Estimates for ideal, clean interfaces

surrogate r2SCAN+rVV10 run on Cu2S (101) (P4_32_12) on LaInO3 (001) (Pnma) finished: work of separation = 0.96 J/m²
surrogate r2SCAN+rVV10 run on Pnma SrRuO3(100) on Pnnm CaBr2(010) (remark: this method failed a lab check: work of separation) finished: work of separation = 0.92 J/m²
surrogate r2SCAN+rVV10 run on Cr2AlC (0001) (P6_3/mmc) on Te2O5 (001) (P2_1) (remark: this method failed a lab check: work of separation) finished: work of separation = 3.11 J/m²
surrogate r2SCAN+rVV10 run on InGa3N4 (010) (Cm) [wurtzite (11-20)] on MgSe (100) (Fm-3m) finished: work of separation = 1.94 J/m²
surrogate r2SCAN+rVV10 run on Os (10-11) (P6_3/mmc) on LuNbO4 (22-1) (C2/c) (remark: this method failed a lab check: work of separation) finished: work of separation = 1.81 J/m²
surrogate r2SCAN+rVV10 run on P6/mmm YCu5(10-10) on P63/mmc AgAlO2(11-20) (remark: this method failed a lab check: work of separation) finished: work of separation = 2.7 J/m²
surrogate r2SCAN+rVV10 run on Rh (100) (Fm-3m) on SiTe2 (01-11) (P-3m1) finished: work of separation = 3.29 J/m²
surrogate r2SCAN+rVV10 run on Ta2C (10-10) (P-3m1) on Ba2ZnBi2 (010) (Ibam) (remark: this method failed a lab check: work of separation) finished: work of separation = 1.53 J/m²
surrogate r2SCAN+rVV10 run on P21/m HfSe3(001) on Pm-3m Rb3AuO(110) finished: work of separation = 0.4 J/m²
surrogate r2SCAN+rVV10 run on As2Se3 (010) (P2_1/c) on KBiS2 (10-14) (R-3m) finished: work of separation = 0.35 J/m²
surrogate r2SCAN+rVV10 run on CoGa3 (111) (P4_2/mnm) on Bi4Se3 (0001) (R-3m) finished: work of separation = 0.8 J/m²
surrogate r2SCAN+rVV10 run on Sr (10-10) (P6_3/mmc) on MgPd (110) (Pm-3m) finished: work of separation = 1.47 J/m²